To the reader: each result here is what a machine-learned model estimates the named functional would give, not a calculation or measurement. Some random noise has been added.

Evaluating the segregation energy per dopant atom for Zn at a site normally held by Ge at the junction of Tl and Ge(001) (remark: an idealized interface) with surrogate r2SCAN gives about -0.7 eV.
Density functional theory with surrogate HSE06 puts the sequential binding energy (energy with which the preformed neutral cluster holds one further neutral interstitial) for the defect in Ge (Fd-3m) made by adding the N interstitial to a cluster of one B substituted next to a vacancy at 3.46 eV.
In the case of TiAl(101) on AlF3(01-12) (rhombohedral trifluoride structure) with 9.0 Cl atoms per square nanometre between them (remark: this method failed a lab check: a work of adhesion's change between two substrates), the interfacial work of separation (both surfaces relaxed, impurity retained by the one that binds it more strongly) from surrogate r2SCAN+rVV10 is about 0.50 J/m².
Evaluating the relaxed work of separation for the W(110)/Ta2C(01-11) (anti-CdI2 structure) interface with N at 5.7 atoms per nm² (remark: not checked against measurements) with surrogate r2SCAN gives 3.6 J/m2.
In this work, the segregation energy per atom (most stable interface position minus a position inside the semiconductor) for an interstitial Pt atom at the interface that Ge(110) forms with Li (remark: an idealized interface) at the surrogate r2SCAN level is about -2.2 eV.
For Co-ended CoSi(111) (FeSi structure) coated with CoAl(110), with B at 2/3 monolayer coverage at the boundary (remark: this method has passed no lab check, and failed one on pairs that react), surrogate r2SCAN+rVV10 gives the separation energy per unit area (after relaxation, impurity kept on the side that minimizes the energy) as 3.0 J/m2.
The surrogate r2SCAN+rVV10 functional places the impurity-modified work of separation for the Pd(111)/delafossite-type PdCoO2(01-12) boundary decorated with S at an areal density of 2.9 nm^-2 (remark: this method has passed no lab check, and failed one on pairs that react) at 1.4 J/m2.
The predicted dopant segregation energy for an interstitial Ni atom where TaS2 meets Si(001) (remark: an idealized interface), using surrogate r2SCAN, is -1.0 eV.
